Estimates, from a fitted model

# ML-estimated microhardness [GPa]; ML-estimated Debye temperature θ_D [K]; ML-estimated enthalpy of formation [eV/atom]
Pt$_{0.99}$Pd$_{0.08}$Te$_{1.9}$Se$_{0.1}$: 1.6 203 -0.30
platinum monobromide: 1.0 128 -0.21
intermetallic RhPd$_5$: 0.8 300 0.02
intermetallic Tm$_{0.24}$Dy$_{0.76}$Al$_2$: 3.9 389 -0.53
HfTi$_5$C$_6$ (hafnium titanium carbide) (C2/m): 28 794 -1.0
Si$_3$O$_2$: 11 564 -1.4
Nb$_{0.07}$V$_{0.93}$C (niobium vanadium carbide): 32 932 -0.56
SrSi$_4$Pd$_9$: 6.9 279 -0.72